Compound; Space group; Functional; T_vis of a 10 nm film [%]
YRh2Zn2; P4/mbm; ML-r2SCAN meta-GGA; 24.9
ZrCo3Si5Ni; Fmmm, no. 69; ML-r2SCAN meta-GGA; 27.6
Ag20Sn3B6; Fm-3m, no. 225; ML-r2SCAN meta-GGA; 27.1
CaMn6P4; P-6m2, no. 187; ML-r2SCAN meta-GGA; 29.1
TlHf3C2; P6_3/mmc, no. 194; ML-r2SCAN meta-GGA; 27.2
Nb26V3Ir3; P4mm, no. 99; ML-r2SCAN meta-GGA; 16.6
NbPtCuGa2; I-4m2, no. 119; ML-r2SCAN meta-GGA; 24.6
Sc3Ni8Hg; R3m; ML-r2SCAN meta-GGA; 25.4
BaTiAs2; Cccm; ML-r2SCAN meta-GGA; 39.7
SrCo2N2; I4/mcm; ML-r2SCAN meta-GGA; 35.7
Ti3Al3Rh2; Amm2, no. 38; ML-r2SCAN meta-GGA; 21.1
MgGa2Sn2; P-3m1, no. 164; ML-r2SCAN meta-GGA; 9.6
Sc4RuN3; P6_3/mmc, no. 194; ML-r2SCAN meta-GGA; 40.6
DyMn3Co2; Cmmm, no. 65; ML-r2SCAN meta-GGA; 20.9
La2MgCu; P2_1/m, no. 11; ML-r2SCAN meta-GGA; 28.1
Mo2Ni5Ir5; C2/m, no. 12; ML-r2SCAN meta-GGA; 8.9
Er12ZnGaPt4; P4/mbm, no. 127; ML-r2SCAN meta-GGA; 26.4
Cr2Pt5Al; P-3m1, no. 164; ML-r2SCAN meta-GGA; 17.6
Ge2GaAl2; P4/mbm, no. 127; ML-r2SCAN meta-GGA; 8.8
Hf9Sc2Be9Cu7Pt3; P4/mmm, no. 123; ML-r2SCAN meta-GGA; 26.5
Sr2Al4Ga6Co5Au; P3m1; ML-r2SCAN meta-GGA; 30.5
BaPtAgSb2; P4/nmm; ML-r2SCAN meta-GGA; 42.8
Pa2Ni2In; Ccce, no. 68; ML-r2SCAN meta-GGA; 20.5
BaRhAlN; P4/nmm; ML-r2SCAN meta-GGA; 46.2